yttrium(III) telluride (Y2Te3) [C2/m, No. 12] was studied in ML-HSE, where its predicted band gap equals 1.2 eV.

FeSb3O6 [P63/mmc] was studied in ML-r2SCAN+U, where its mean electron effective mass equals 11 electron masses.

MgMn2Zn2AgAu2 [P4mm] was studied in ML-r²SCAN, where its predicted band gap equals 0.0 eV.

Within ML-r2SCAN+rVV10, glassy Si19.6B12.7Al8.6O35.5N23.7 (remark: a learned potential made the glass) is found to have a formation energy of -2.1 eV/atom.

Within ML-r²SCAN, Mo3FeRh2N [R3m, No. 160] is found to have a shear modulus of 118 GPa.

Within ML-r²SCAN, the (0001) surface of Fe5Co2 [R-3m] is found to have a work function of 3.9 eV.

Rb2LaYS4 [P2/m, No. 10] was studied in ML-HSE, where its predicted band gap equals 3.3 eV.

amorphous Al0.5Er0.5O1.09N0.27 in contact with gallium nitride was studied in ML-r2SCAN with hybrid band edges (remark: a learned potential made the glass; this method failed a lab check; 4f levels left out), where its electron barrier equals 1.6 eV.

Within ML-r²SCAN, the (Co_N + N_Co) defect complex in Sr3CoON2 [P4/mmm, No. 123] (charge: 0) is found to have an energy to exchange two nearby atoms of 3.3 eV.

ordered Al6.75In2.25Rh [R-3m, No. 166] was studied in ML-r²SCAN, where its predicted band gap equals 0.0 eV.

ordered Ba0.5Sr0.5Cu5 [Pmmm, No. 47] was studied in ML-r²SCAN, where its formation energy equals 0.0 eV per atom.

SrRh2S4 [Cccm] was studied in ML-r²SCAN, where its hole mass equals 1.6 m_e.